Pnnm RuP2(010) on P4mm BaTiO3(110) / ML-r2SCAN+rVV10 with HSE06 band edges / valence offset (film less substrate) 2.1 eV
Co2Ir3PtAu2 (Pmmm) / ML-r2SCAN meta-GGA / energy of formation 0.1 eV per atom
Ba6GaSi2 (Immm) / ML-r2SCAN meta-GGA / shear modulus 11 GPa
MgCu3Au4 (I4/mmm) / ML-r2SCAN meta-GGA / mean linear thermal expansion at 300 K 18 ppm/K